Estimates for ideal, clean interfaces

Formula; Theory; Remark; Separation work [J/m^2]
rhombohedral KLaS2(10-14)/tetragonal CdZnTe2(112) [zincblende (110)]; ML-predicted r2SCAN+rVV10; -; 0.5
cubic YH2(111)/monoclinic Cu2GeS3(010); ML-predicted r2SCAN+rVV10; this method failed a lab check: work of separation; 1.7
P63mc PbI2(0001) [4H polytype] on P-3m1 Sm2O2Se(01-11); ML-predicted r2SCAN+rVV10; -; 0.2
cubic BaO(100)/tetragonal AgGaS2(110); ML-predicted r2SCAN+rVV10; -; 0.7
bcc Na(110)/tetragonal Ba2ZrO4(001); ML-predicted r2SCAN+rVV10; this method failed a lab check: work of separation; 0.4
Fm-3m BaO(100) on P-3m1 CaMg2Sb2(0001); ML-predicted r2SCAN+rVV10; -; 1.1
P4/mmm Ba2Nb5O9(001) on I4/mmm In(110); ML-predicted r2SCAN+rVV10; -; 0.9
L21 Co2FeAl(111)/B2 PrMg(111); ML-predicted r2SCAN+rVV10; -; 3.2
cubic OsSi(100)/Ruddlesden-Popper Ba2ZrS4(001); ML-predicted r2SCAN+rVV10; -; 1.7
delafossite PtCoO2(01-12)/tetragonal AgInS2(101); ML-predicted r2SCAN+rVV10; this method failed a lab check: work of separation; 1.3
hexagonal Hf(0001)/pyrite-type CuS2(110); ML-predicted r2SCAN+rVV10; -; 4.8
R-3 Ba2BiSbO6(01-12) on Pnma CaSnO3(010); ML-predicted r2SCAN+rVV10; -; 1.1